Wherever a method is named below, the value is a machine-learned estimate of what it would give, not a calculation or measurement. Some random noise has been added.

Question: For the vacancy-centred Ge4V cluster in diamond cubic Si (Fd-3m) after capturing the zinc interstitial, what is the interstitial trapping energy (energy before capture minus energy after, neutral charge states throughout) in ML-HSE06? Answer: 4.6 eV.
The overall cluster binding energy (all species neutral, positive when more stable than the fully separated parts) that ML-HSE06 assigns to a single BiSn2V defect in diamond cubic Si (Fd-3m) is 3.51 eV.
For reference, the ML-HSE06 E_bind (positive means attraction) for neutral pair from neutral constituents for the Zn-P pair (Zn(i)–P(Ge)) in diamond-cubic Ge (Fd-3m) is 0.3 eV.
ML-HSE06 | the defect in diamond cubic Si made by adding the tungsten interstitial to a single GaV defect | interstitial detachment energy (cost of moving the added interstitial far from the cluster, all species neutral) | about 3.0 eV
As for a nearest-neighbor In(Si)–Sn(Ge) pair in zinc-blende Si0.5Ge0.5 (ordered mixed crystal), the Eb (> 0 is attractive) for neutral defects with ML-HSE06 comes out at about -0.2 eV.
For the neutral-interstitial binding energy for a single lithium interstitial attached to a dopant-vacancy complex of composition As3V in silicon-I, the ML-HSE06 value is 2.1 eV.
The entry for a cluster of two Sn and two Be substituted next to a vacancy in diamond-cubic Ge records the ML-HSE06 total binding energy (neutral cluster relative to all its separate neutral parts, positive if bound) as 2.5 eV.
